Surrogate-model predictions

At the estimated HSE06 level, the (Hf_Zr–Cl_O) defect complex in monoclinic ZrO2 shows a pair binding energy for neutral defects (isolated defects minus complex) of 0.09 eV.
At the ML-estimated HSE06 level, the (Ti_Hf–Be_Hf) defect complex in monoclinic HfO2 shows a pair binding energy for (Be_Hf-Ti_Hf)^4- formed from Be_Hf^2- + Ti_Hf^2- (isolated defects minus complex) of -0.53 eV.
At the ML-predicted HSE06 level, the (C_N–Br_N) defect complex in wurtzite GaN (remark: shallow levels aren't counted) shows a double donor level (2+/+) above E_v of 0.09 eV.
According to ML-HSE06, the (F_O–As_O) defect complex in bixbyite In2O3 has a pair binding energy for (As_O-F_O)^4+ formed from As_O^3+ + F_O^+ (isolated defects minus complex) of -0.66 eV.
At the ML-predicted HSE06 level, the (V_N–Cl_N) defect complex in w-AlN shows a pair binding energy for Fermi level at the valence band maximum (isolated defects minus complex) of -2.08 eV.
At the ML-HSE06 level, the (H_i–Sb_Si) defect complex in 3C-SiC (space group F-43m) (remark: shallow levels aren't counted) shows a transition level (2+/0) above E_v of 1.21 eV.
At the ML-predicted HSE06 level, Ni on Ga's site next to Sn on Ga's site in zinc-blende GaAs (space group F-43m) shows a pair binding energy for neutral defects (isolated defects minus complex) of 1.41 eV.
According to estimated HSE06, the (Be_i–V_Si) defect complex in α-quartz SiO2 (space group P3_221) has a pair binding energy for Fermi level in the middle of the gap (isolated defects minus complex) of 5.06 eV.
At the ML-HSE06 level, Ga on Ti's site next to Y on Ti's site in anatase TiO2 (space group I41/amd) (remark: shallow levels aren't counted) shows a double acceptor level (-/2-) above E_v of 1.23 eV.
At the ML-estimated HSE06 level, the (Cu_i–O_P) defect complex in zinc-blende InP shows a pair binding energy for Fermi level in the middle of the gap (isolated defects minus complex) of -0.11 eV.
At the estimated HSE06 level, S on Se's site next to Si on W's site in 2H-WSe2 (space group P63/mmc) shows a pair binding energy for Fermi level at the valence band maximum (isolated defects minus complex) of 0.02 eV.
At the surrogate HSE06 level, the (Ta_Ga–Mo_Ga) defect complex in monoclinic Ga2O3 (remark: shallow levels aren't counted) shows a donor level (+/0) above E_v of 3.89 eV.
According to ML-HSE06, B on Zn's site next to Li on Zn's site in wurtzite ZnO (space group P63mc) has a pair binding energy for (B_Zn-Li_Zn)^0 formed from B_Zn^+ + Li_Zn^- (isolated defects minus complex) of 0.63 eV.
At the surrogate HSE06 level, the (Sn_La–Al_La) defect complex in hexagonal La2O3 shows a pair binding energy for neutral defects (isolated defects minus complex) of 0.19 eV.
According to ML-estimated HSE06, the (V_Al–Fe_Al) defect complex in α-Al2O3 (remark: shallow levels aren't counted) has a triple donor level (3+/2+) above E_v of 0.09 eV.
According to ML-predicted HSE06, Cu on W's site next to Sb on W's site in 2H-WS2 (space group P63/mmc) has a pair binding energy for neutral defects (isolated defects minus complex) of 0.29 eV.